Machine-learning estimates, not calculations

Crystal; Method; Remark; Interfacial work of separation [J/m2]
CuTe(001)/tetragonal GeO2(100) stack; estimated r²SCAN+rVV10; this method failed a lab check: work of separation; 0.26
R-3m HgIn(11-20) on C2/m Ni3Sn4(100); estimated r²SCAN+rVV10; -; 2.09
CoGe2(201)/NiF2(100) stack; estimated r²SCAN+rVV10; this method failed a lab check: work of separation; 0.5
FePt(101)/GdAlO3(110) stack; estimated r²SCAN+rVV10; this method failed a lab check: work of separation; 1.23